Estimates from a network trained on simulations for known or invented materials:

Crystal & Symmetry & Method & Result \\
\hline
In$_{0.625}$Ga$_{0.375}$As$_{0.375}$P$_{0.625}$/In$_{0.625}$Al$_{0.375}$As interface, strained to GaSb (001) & - & ML-HSE06 + spin-orbit coupling & estimated band gap of In$_{0.625}$Ga$_{0.375}$As$_{0.375}$P$_{0.625}$ 0.502 eV \\
Fe3Bi2Rh5F30 & R-3 & ML-r2SCAN+U and HSE06 & normal-incidence reflectivity from ε$_{∞}$ 0.072 \\
IrP3 & P-1 & ML-r2SCAN & estimated band gap volume deformation potential -0.47 eV \\
Sc$_{2}$Mg$_{3}$Fe & Cmcm, #63 & ML-r2SCAN & ħω_p (max) 3.13 eV \\
TiPt$_{6}$Ni & P4/mmm, #123 & ML-r2SCAN & ħω_p (max) 4.59 eV \\
PrRhIn$_{5}$ & P4/mmm, #123 & ML-r2SCAN & Fermi-surface rms average of v$_{F}$ 8.4 ×10⁵ m/s \\
C14H15La3OGe & P-1 & ML-r2SCAN + spin-orbit coupling & bandgap (r2SCAN, SOC included) 3.17 eV \\
Sr3Co2O6 & C2 & ML-r2SCAN & spin-wave bandwidth 97 meV \\